{"formula": "amorphous La42Zr32Zn26 oxide", "xc": "ML-r2SCAN+rVV10", "remark": "a learned potential made the glass", "modulus of elasticity [GPa]": 97}
{"formula": "CdS(11-20) [P63mc] covered by InGaP2(100) [P-4m2] [zincblende (110)]", "xc": "ML-r2SCAN+rVV10", "remark": "this method failed a lab check", "work per unit area to separate the interface into two free surfaces [J/m^2]": 1.03}
{"formula": "Al0.25In0.75P/GaAs heterojunction grown on GaP(110)", "xc": "ML-HSE06 + SOC", "remark": "this method failed a lab check", "conduction band offset (GaAs relative to In0.75Al0.25P) [eV]": 0.29}
{"formula": "Ag4SnTe3", "sg": "I4/mmm, No. 139", "xc": "ML-r2SCAN+rVV10", "incompressibility [GPa]": 65}
{"formula": "TaAl3 on CdTe(001)", "xc": "ML-r2SCAN with HSE06 band edges", "remark": "this method failed a lab check", "n-SBH [eV]": 0.23}
{"formula": "Ti(0001) [P63/mmc] contact on SrCl2(111) [Fm-3m]", "xc": "ML-r2SCAN+rVV10 with HSE06 band edges", "remark": "this method failed a lab check", "n-SBH [eV]": 1.42}
{"formula": "HgF2(110) [Fm-3m] on AlN(11-20) [P63mc]", "xc": "ML-r2SCAN+rVV10 with HSE06 band edges", "valence band offset (HgF2 relative to AlN) [eV]": -1.21}
{"formula": "Hf4LiON2", "sg": "P-6m2, No. 187", "xc": "ML-r2SCAN", "G [GPa]": 100}
{"formula": "amorphous Ta46P23Zr11Co20", "xc": "ML-r2SCAN", "remark": "a learned potential made the glass; the modulus is about 15% above a fully relaxed glass's", "modulus of elasticity [GPa]": 174}
{"formula": "amorphous SiO2-BaO-Na2O (molar ratio 43.4:42.3:14.3)", "xc": "ML-r2SCAN", "remark": "a learned potential made the glass", "static dielectric constant": 10.4}
{"formula": "amorphous Si0.96Ca0.04O0.75N0.81", "xc": "ML-r2SCAN+rVV10", "remark": "a learned potential made the glass", "mass density (ρ) [g/cc]": 2.75}
{"formula": "TiN(100) [Fm-3m] contact on As2SO6(001) [P21212]", "xc": "ML-r2SCAN+rVV10 with HSE06 band edges", "remark": "this method failed a lab check", "n-SBH [eV]": 1.61}
{"formula": "amorphous SnO2-In2O3-SiO2-ZrO2 (molar ratio 68.9:11.1:15.6:4.4)", "xc": "ML-r2SCAN", "remark": "a learned potential made the glass", "static dielectric constant": 13.7}
{"formula": "P-3m1 MgBr2(0001) on F-43m GaSb(111)A", "xc": "ML-r2SCAN+rVV10 with HSE06 band edges", "valence band offset (MgBr2 relative to GaSb) [eV]": -3.85}
{"formula": "amorphous Si0.53Al0.37Y0.1O1.4N0.25", "xc": "ML-r2SCAN+rVV10", "remark": "a learned potential made the glass", "modulus of elasticity [GPa]": 115}
{"formula": "CuCr4S8", "sg": "R3m, No. 160", "xc": "ML-r2SCANh", "heat of formation [eV per atom]": -0.80}
{"formula": "Ni4GeSi (1 1 4)", "sg": "Pnma, No. 62", "xc": "ML-r2SCAN", "adsorption energy E_ads of S at the r2SCAN level [eV]": -1.80}
{"formula": "Sr2Mo3O8", "sg": "Cm", "xc": "ML-r2SCAN+U", "average electron effective mass [m₀]": 8.3}
{"formula": "Ba4Hf3SiO12", "sg": "Amm2", "xc": "ML-r2SCAN", "heat of formation [eV per atom]": -3.52}
{"formula": "RbNdSe2(0001) [R-3m] on GaSb(110) [F-43m], coincidence cell 2", "xc": "ML-r2SCAN+rVV10 with HSE06 band edges", "remark": "4f levels left out", "valence band offset (RbNdSe2 relative to GaSb) [eV]": 0.44}
{"formula": "bilayer CoS2", "xc": "ML-r2SCAN+rVV10", "remark": "this method failed a lab check", "energy per unit area required to separate the layers [J/m^2]": 0.711}
{"formula": "Pb(111) on KBr(110) (rock salt structure)", "xc": "ML-r2SCAN+rVV10", "remark": "this method failed a lab check", "reversible work per unit area to separate the interface into two free surfaces [J/m^2]": 0.26}
{"formula": "Cu2Al2SeS3", "sg": "C2", "case": "Nd on Cu's site", "xc": "ML-r2SCAN with HSE06 band edges", "remark": "further charges may be stable; 4f levels left out", "(+/0) donor level above the valence band [eV]": 1.90}
{"formula": "ZnSe0.6875S0.3125/In0.375Ga0.625As0.5625P0.4375 heterojunction grown on GaAs(110)", "xc": "ML-HSE06 + SOC", "remark": "this method failed a lab check", "valence band offset (ZnS0.3125Se0.6875 relative to In0.375Ga0.625As0.5625P0.4375) [eV]": -0.97}
{"formula": "LiCdBi2O7", "sg": "P21, No. 4", "case": "neutral Vac_O defect, O-rich regime", "xc": "ML-r2SCAN", "defect formation energy [eV]": 0.07}
{"formula": "V3Ga3Ta2", "sg": "R32", "xc": "ML-r2SCAN", "plasma frequency ωp [eV]": 2.18}
{"formula": "Ti3Ca on top of HfO2", "xc": "ML-r2SCAN", "remark": "a learned potential made the glass", "unrelaxed Wad [J/m^2]": 3.22}
{"formula": "ML α-In2Se3 (tetrahedral In down)/HfN(100)", "xc": "ML-r2SCAN+rVV10", "work per unit area to rigidly separate the interface [J/m^2]": 2.12}
{"formula": "ZnGa2SiAs4", "sg": "I-42m, No. 121", "case": "Zn_Ga defect", "xc": "ML-r2SCAN with HSE06 band edges", "remark": "further charges may be stable", "acceptor ionization energy (0/-) [eV]": 0.01}
{"formula": "La2FeCo3P2Ru2", "sg": "R3m, No. 160", "case": "neutral Vac_La defect, La-rich regime", "xc": "ML-r2SCAN", "defect formation energy [eV]": 3.48}
{"formula": "Ba7Sr21Pd9Pt3", "sg": "Imm2", "xc": "ML-r2SCAN", "bulk resistivity at room temperature [uOhm cm]": 69}
{"formula": "Mn3Ga4Hg3S12 (0001)", "sg": "P-6m2, No. 187", "xc": "an ML model of the study of adsorption in HSE06+D4 (starting from r2SCAN's structures)", "adsorption energy ΔE_O calculated with HSE06+D4 [eV]": 2.60}